Machine-learning estimates, not calculations

{"compound": "α-Al2O3", "space_group": "R-3c, #167", "system": "complex formed by substitutional F on the O site and vanadium in an interstitial position", "method": "surrogate hybrid DFT (HSE06)", "binding energy of the complex (isolated defects minus complex) for F_O (q = +1) + vanadium_i (q = -1) → (F_O–vanadium_i) (q = 0) [eV]": 1.49}
{"compound": "Si", "system": "complex formed by a substitutional Au dopant and Cl in an interstitial position", "method": "ML-predicted hybrid DFT (HSE06)", "binding energy of the complex (isolated defects minus complex) for neutral pair from neutral constituents [eV]": 1.64}
{"compound": "ZnSe", "system": "Ta interstitial migration, +2 charge state", "method": "ML-predicted DFT (r2SCAN)", "migration barrier [eV]": 1.41}
{"compound": "ZrSiO4", "space_group": "I41/amd, #141", "system": "Pt interstitial migration, zircon-type, +2 charge state", "method": "estimated DFT (r2SCAN)", "migration barrier [eV]": 1.08}
{"compound": "cassiterite (SnO2)", "system": "complex formed by substitutional Ca on the Sn site and Na in an interstitial position", "method": "ML-hybrid DFT (HSE06)", "remark": "shallow levels aren't counted", "transition level ε(0/-) measured from the VBM [eV]": 0.8}
{"compound": "monoclinic ZrO2", "space_group": "P21/c, #14", "system": "complex formed by substitutional Be on the Zr site and a Zr monovacancy", "method": "estimated hybrid DFT (HSE06)", "binding energy of the complex (isolated defects minus complex) for Be_Zr (q = 0) + V_Zr (q = 0) → (Be_Zr–V_Zr) (q = 0) [eV]": 1.47}
{"compound": "HfO2", "space_group": "Pca21, #29", "system": "N interstitial migration, polar orthorhombic, +3 charge state", "method": "ML-predicted DFT (r2SCAN)", "migration barrier [eV]": 0.9}
{"compound": "AlN", "system": "complex formed by substitutional Ge on the Al site and substitutional Te on the N site", "method": "estimated hybrid DFT (HSE06)", "remark": "shallow levels aren't counted", "transition level ε(2+/0) measured from the VBM [eV]": 3.77}
{"compound": "4H-SiC", "space_group": "P63mc, #186", "system": "complex formed by substitutional Be on the Si site and K in an interstitial position", "method": "ML-hybrid DFT (HSE06)", "remark": "shallow levels aren't counted", "transition level ε(0/-) measured from the VBM [eV]": 0.61}
{"compound": "HfZrO4", "space_group": "Pc", "system": "Cu on Hf's site next to Y on Hf's site, an ordered alloy", "method": "surrogate hybrid DFT (HSE06)", "binding energy of the complex (isolated defects minus complex) for Fermi energy at the conduction band edge [eV]": -0.28}
{"compound": "InGaZnO4", "space_group": "P2/m", "system": "Li on Zn's site next to Re on In's site, an ordered alloy", "method": "estimated hybrid DFT (HSE06)", "remark": "shallow levels aren't counted", "transition level ε(2+/+) measured from the VBM [eV]": 2.07}
{"compound": "alpha-quartz SiO2", "space_group": "P3221", "system": "P on O's site next to interstitial Cu", "method": "surrogate hybrid DFT (HSE06)", "binding energy of the complex (isolated defects minus complex) for P_O (q = +2) + Cu_i (q = +2) → (P_O–Cu_i) (q = +4) [eV]": -1.53}
{"compound": "C", "space_group": "Fd-3m, #227", "system": "C-vacancy-assisted migration of C-site Ca, diamond-cubic, -4 charge state", "method": "ML-predicted DFT (r2SCAN)", "migration barrier [eV]": 6.92}
{"compound": "monoclinic Ga2O3", "system": "complex formed by substitutional S on the O site and Co in an interstitial position", "method": "estimated hybrid DFT (HSE06)", "binding energy of the complex (isolated defects minus complex) for S_O (q = 0) + Co_i (q = +2) → (S_O–Co_i) (q = +2) [eV]": -0.04}
{"compound": "h-BN", "system": "complex formed by substitutional C on the N site and substitutional Si on the N site", "method": "ML-predicted hybrid DFT (HSE06)", "binding energy of the complex (isolated defects minus complex) for neutral pair from neutral constituents [eV]": 2.27}
{"compound": "rutile GeO2", "space_group": "P42/mnm", "system": "Mg on Ge's site next to N on O's site", "method": "estimated hybrid DFT (HSE06)", "remark": "shallow levels aren't counted", "transition level ε(+/0) measured from the VBM [eV]": 1.53}
{"compound": "Y3Al5O12", "space_group": "Ia-3d", "system": "Cr migration by the interstitial mechanism, garnet, charge +2", "method": "ML-predicted hybrid DFT (HSE06)", "migration barrier [eV]": 0.85}
{"compound": "GaAs", "system": "S interstitial migration, +2 charge state", "method": "ML-predicted DFT (r2SCAN)", "migration barrier [eV]": 1.15}
{"compound": "MgO", "system": "complex formed by substitutional Br on the O site and substitutional Fe on the Mg site", "method": "estimated hybrid DFT (HSE06)", "binding energy of the complex (isolated defects minus complex) for Fermi energy at mid-gap [eV]": 0.32}
{"compound": "InP", "system": "complex formed by substitutional Al on the In site and substitutional Ga on the P site", "method": "ML-hybrid DFT (HSE06)", "binding energy of the complex (isolated defects minus complex) for Al_In (q = 0) + Ga_P (q = +1) → (Al_In–Ga_P) (q = +1) [eV]": 0.24}
{"compound": "ZnTe", "system": "Pd interstitial migration, neutral", "method": "ML-predicted DFT (r2SCAN)", "migration barrier [eV]": 0.44}
{"compound": "cuprite (Cu2O)", "system": "complex formed by substitutional Ca on the Cu site and substitutional Na on the Cu site", "method": "surrogate hybrid DFT (HSE06)", "binding energy of the complex (isolated defects minus complex) for neutral pair from neutral constituents [eV]": 0.19}
{"compound": "GaN", "system": "complex formed by a Ga monovacancy and interstitial N", "method": "ML-predicted hybrid DFT (HSE06)", "binding energy of the complex (isolated defects minus complex) for V_Ga (q = 0) + N_i (q = +1) → (V_Ga–N_i) (q = +1) [eV]": 3.89}
{"compound": "zinc-blende BAs", "system": "complex formed by substitutional C on the As site and substitutional Sr on the B site", "method": "ML-hybrid DFT (HSE06)", "binding energy of the complex (isolated defects minus complex) for C_As (q = -1) + Sr_B (q = 0) → (C_As–Sr_B) (q = -1) [eV]": 1.2}
{"compound": "bixbyite In2O3", "space_group": "Ia-3", "system": "Fe on In's site next to W on In's site", "method": "estimated hybrid DFT (HSE06)", "binding energy of the complex (isolated defects minus complex) for Fermi energy at mid-gap [eV]": 0.23}
{"compound": "α-SnO", "space_group": "P4/nmm", "system": "Ti on Sn's site next to W on Sn's site", "method": "ML-predicted hybrid DFT (HSE06)", "binding energy of the complex (isolated defects minus complex) for Ti_Sn (q = 0) + W_Sn (q = +1) → (Ti_Sn–W_Sn) (q = +1) [eV]": -0.01}
{"compound": "GaSb", "system": "complex formed by substitutional In on the Ga site and substitutional Mo on the Ga site", "method": "surrogate hybrid DFT (HSE06)", "binding energy of the complex (isolated defects minus complex) for In_Ga (q = 0) + Mo_Ga (q = 0) → (In_Ga–Mo_Ga) (q = 0) [eV]": 0.05}
{"compound": "cubic CaF2", "system": "complex formed by substitutional S on the F site and H in an interstitial position", "method": "surrogate hybrid DFT (HSE06)", "remark": "shallow levels aren't counted", "transition level ε(4+/2+) measured from the VBM [eV]": 1.73}
{"compound": "beta-Si3N4", "system": "complex formed by substitutional Hf on the Si site and Be in an interstitial position", "method": "estimated hybrid DFT (HSE06)", "binding energy of the complex (isolated defects minus complex) for neutral pair from neutral constituents [eV]": 1.09}
{"compound": "sinoite (Si2N2O)", "system": "complex formed by substitutional C on the N site and Cl in an interstitial position", "method": "ML-predicted hybrid DFT (HSE06)", "binding energy of the complex (isolated defects minus complex) for Fermi energy at the valence band edge [eV]": 0.85}
{"compound": "TaC", "space_group": "Fm-3m, #225", "system": "Ta-vacancy-assisted migration of Ta-site Mo, rock-salt", "method": "surrogate DFT (r2SCAN)", "migration barrier [eV]": 5.14}